# Predictions of a model fitted to DFT for materials that may not exist

| crystal | theory | remark | ideal work of separation (W_sep) [J m-2] |
|---|---|---|---|
| V-terminated SrVO3(001)/CuZn(110) interface | ML-r2SCAN+rVV10 | this method failed a lab check | 1.07 |
| Cu3Au(111) on Si3N4(10−10) (β-silicon nitride structure) | ML-r2SCAN+rVV10 | this method failed a lab check | 1.81 |
| SnO2(101)/Cr(110) interface | ML-r2SCAN+rVV10 | this method failed a lab check | 3.72 |
| Mg(0001) on CaTiO3(001) (orthorhombic perovskite structure) | ML-r2SCAN+rVV10 | this method failed a lab check | 1.11 |
| KBr(001)/Cu3Au(111) interface | ML-r2SCAN+rVV10 | this method failed a lab check | 0.42 |
| Ti2N(111)/In(101) interface | ML-r2SCAN+rVV10 | this method failed a lab check | 1.85 |
| TiSi-terminated Ti5Si3(0001)/Ir(111) interface | ML-r2SCAN+rVV10 | this method failed a lab check | 5.00 |
| Al-terminated Ta2AlC(0001)/Ir(111) interface | ML-r2SCAN+rVV10 | this method failed a lab check | 5.11 |